Calculated results with some random noise added

approximate HSE06 predicts that interstitial Mo, q = +2 in Ga2O3 (space group C2/m) (β-phase, unpaired electrons: 2) (remark: In r2SCAN a form with the displaced host atom further from the guest, or the host further rearranged, lies up to 0.3 eV below the lowest compact form) has a migration barrier (along [0 1 0]) of 1.35 eV.

approximate r2SCAN predicts that Mg in interstitial configuration carrying total charge +2 in Hf0.5Zr0.5O2 in hafnia's polar orthorhombic form, with Hf and Zr in alternate (001) planes has a diffusion barrier (along [1 0 0]) of 2.59 eV.